Output of a DFT surrogate for known or invented materials.

[ML-r²SCAN] Li2AgPbF8 (C2/c): me* = 14.1 mₑ
[ML-r²SCAN+rVV10 with HSE06 band edges] Cd(0001) on HfO2(111) (baddeleyite structure): electron injection barrier = 1.39 eV
[ML-r²SCAN+rVV10] ordered Mg0.2Cd0.8S (I-4), (110)-oriented surface, from the bulk band edges: ionization potential = 6.47 eV
[ML-r²SCAN] CuTe/Si(110) interface, with Li segregation: energy per unit interface area = 0.34 J/m^2
[ML-r²SCAN] amorphous 71.8SiO2–28.2Al2O3 (mol%) (remark: a learned potential made the glass): formation energy = -2.98 eV/atom
[ML-r²SCAN+rVV10] P4S10 (P63mc), (0001) surface: surface formation energy = 0.10 J/m^2
[ML-HSE06] C11H7Br2NSe (P2_1): predicted energy band gap = 3.49 eV
[ML-r²SCAN+rVV10] amorphous B86Hf14 oxynitride with 22% N (remark: a learned potential made the glass): ρ = 3.23 g cm⁻³
[ML-r²SCAN] BiMgSbTeS8 (C2): shear elastic modulus = 15.0 GPa
[ML-r²SCAN] GaB7O12 (R-3m), (0001)-oriented surface: DFT-r2SCAN adsorption energy of atomic sulfur = 1.45 eV
[ML-r²SCAN+rVV10] amorphous 66.7HfO2–24TiO2–9.3La2O3 (mol%) (remark: a learned potential made the glass): ρ = 7.75 g cm⁻³
[ML-r²SCAN] amorphous 91.5SiO2-6.4Y2O3-2.1MgO (mol%) (remark: a learned potential made the glass): predicted E_gap (incl. tail states) = 4.88 eV
[ML-HSE06+SOC] Zn0.75Cd0.25Se0.25Te0.75/In0.0625Al0.4375Ga0.5As0.5Sb0.5, coherently strained to (110)-oriented InAs (remark: this method failed a lab check): ΔEc (In0.0625Al0.4375Ga0.5As0.5Sb0.5 relative to Zn0.75Cd0.25Se0.25Te0.75) = -0.23 eV
[ML-r²SCAN with HSE06 band edges] high-BaSi2O5, Se(O), in the growth limit that most favours this defect (remark: further charges may be stable): defect formation enthalpy with the Fermi energy at midgap = 1.28 eV
[ML-HSE06+SOC] AlxGa1−xAs (x = 0.375)/Al0.75Ga0.25As0.125P0.875, coherently strained to (001)-oriented AlAs0.0625P0.9375 (remark: this method failed a lab check): ΔEv (Al0.375Ga0.625As relative to Al0.75Ga0.25As0.125P0.875) = 0.84 eV
[ML-r²SCAN] LiO2 (R-3m): E_f = -0.94 eV/atom
[ML-r²SCAN] V12PdGa3 (Pmmm): plasma energy ħω_p = 1.90 eV
[ML-r²SCAN] BaSc3LaO2 (P4/nmm), (001)-oriented surface: workfunction = 2.25 eV
[ML-HSE06] Mg4MnF10 (P2_12_12): optical dielectric constant = 2.03
[ML-PBEsol] Mo2SiSb (P-6m2), (11-20)-oriented surface: surface formation energy = 1.97 J/m^2
[ML-r²SCAN] amorphous 72Ta2O5–18Lu2O3–10Al2O3 (mol%) (remark: a learned potential made the glass): εs = 16.1
[ML-DD-RSH-CAM] CuZn2GaTe4 (I-42m), N(Te) (remark: further charges may be stable): (-/0) CTL above the VBM = 0.06 eV
[ML-r²SCAN+rVV10] CsCeNiS3 (Cmcm): B0 = 35.0 GPa
[ML-r²SCAN and r²SCAN+rVV10] MgZrAs2Se6 (R-3m): static dielectric constant = 76